monoclinic La₂Si₂O₇(011)/cubic CaSe(100) heterointerface
functional: ML-r2SCAN+rVV10 with HSE06 band edges
valence band offset ΔE_v (positive if lower in the substrate): -2.45 eV

WTe₂ (tungsten telluride) (P2₁/m), (100)-oriented surface
functional: ML-RPBE
surface formation energy: 0.03 J/m2

Ag₈AlSn₂ (I4/mmm)
functional: ML-r²SCAN
rigidity modulus: 20.9 GPa

cubic CdTe(100)/trigonal Se(101̄0) junction, lattice match 2
functional: ML-r2SCAN+rVV10
remark: this method failed a lab check
work of separation per unit area: 0.23 J/m2

In0.875Al0.125P/In0.9375Al0.0625As on In0.5Ga0.5P(001)
functional: ML-HSE06 + SOC
remark: this method failed a lab check
conduction band offset ΔE_c (positive if lower in the first layer): -0.54 eV

Ag₂Nb₃TeSe₆ (Amm2)
functional: ML-r²SCAN
E_f: -0.73 eV atom⁻¹

monoclinic Co₂Al₉(101) deposited on hexagonal BN(0001)
functional: ML-r2SCAN+rVV10 with HSE06 band edges
remark: this method failed a lab check
E_c − E_F at the interface: 2.49 eV

Ta₆Al₄Sn₉Sb₆ (I4/mmm), interchange of one Sn atom and one Ta atom, charge: 0
functional: ML-r²SCAN
close anti-site pair energy: 2.60 eV

amorphous silicon-tellurium-selenium (4 at.% Si, 84 at.% Te and 12 at.% Se)
functional: ML-r2SCAN+D3
remark: a learned potential made the glass
E_form: 0.09 eV atom⁻¹

amorphous Sn33Si10Te57
functional: ML-r2SCAN with HSE06's shift
remark: a learned potential made the glass; this method failed a lab check
predicted E_Tauc: 0.62 eV

Ba₂SrAc₃Ag₃Te₆S₃ (P1̄)
functional: ML-r2SCAN+rVV10
m_e*: 0.57 m0

K₂AuP (Cmcm), substitutional Ba on the K site (Ba_K)
functional: ML-r2SCAN+rVV10 with HSE06 band edges
remark: further charges may be stable
ε(0/+) − E_v: 1.45 eV

Ti (titanium) (P6/mmm), Pd as a dilute alloying solute
functional: ML-r²SCAN
ΔH_sol (elemental solute reference): -0.77 eV

Sr₂Bi₂O₅ (P2₁/m), substitutional Co on the O site (Co_O)
functional: ML-HSE
remark: further charges may be stable
ε(-/0) − E_v: 2.76 eV

La₅Te₄ (I4/m), (130)-oriented surface
functional: ML-r²SCAN
F adsorption energy (r2SCAN): -3.02 eV

face-centered cubic aluminium, W as a dilute alloying solute
functional: ML-r²SCAN
ΔH_sol (elemental solute reference): -0.13 eV

Cr₅C₄N (Amm2), interchange of one Cr atom and one N atom, charge: 0
functional: ML-r²SCAN
close anti-site pair energy: 8.94 eV

Ti4Ru3Cu (Pmmm)
functional: ML-r²SCAN
predicted energy band gap: 0.00 eV

a-Zn-Sn-Ga-O (cation ratio Zn:Sn:Ga = 58:27:15)
functional: ML-r2SCAN+rVV10
remark: a learned potential made the glass
E_form: -1.70 eV atom⁻¹

Ba₃CuAg (C2/m), (401̄)-oriented surface
functional: ML-r2SCAN+rVV10
surface formation energy: 0.42 J/m2

SiC (carborundum) (P6₃mc), substitutional Co on the Si site (Co_Si)
functional: ML-r2SCAN with HSE06 band edges
remark: further charges may be stable
ε(0/+) − E_v: 1.24 eV

Pm-3m YbIn(100) on F-43m BN(111)A, fit 2
functional: ML-r2SCAN+rVV10 with HSE06 band edges
remark: this method failed a lab check
E_c − E_F at the interface: 2.93 eV

Fm-3m Rh(111) on P63/mmc BaNiO3(10-10)
functional: ML-r2SCAN+rVV10 with HSE06 band edges
remark: this method failed a lab check
E_c − E_F at the interface: 0.60 eV

amorphous Al44Si32Y24 oxide
functional: ML-HSE
remark: a learned potential made the glass
predicted band gap including tail states: 5.59 eV

amorphous Sr/Ti-doped SiO₂ (15 cation % Sr and 6 cation % Ti)
functional: ML-r²SCAN
remark: a learned potential made the glass
predicted band gap including tail states: 3.44 eV

Ag₆SnTe₄ (Fmm2)
functional: ML-HSE
predicted energy band gap: 0.29 eV

Sr(HSiO₂)(SO₄)·H₂O (P4₁), (110)-oriented surface
functional: ML-r2SCAN+rVV10
ionization potential: 6.67 eV

Ga4MgO7 (Pmn21), Ga on Mg's site
functional: ML-DD-RSH-CAM
remark: further charges may be stable
ε(-/0) − E_v: 6.34 eV

Sr2Li5Se4Br8Cl (P3m1)
functional: ML-r2SCAN+D4
E_f: -1.53 eV atom⁻¹

body-centered cubic Nb(110)/B32 LiGa(111) junction
functional: ML-r2SCAN+rVV10
remark: this method failed a lab check
work of separation per unit area: 2.19 J/m2

ScHf₄N₆ (Cmcm), (110)-oriented surface
functional: ML-r²SCAN
surface formation energy: 1.91 J/m2

Y3RhAu2Zn3 (P-62m), (11-21) surface
functional: ML-r²SCAN
surface formation energy: 1.18 J/m2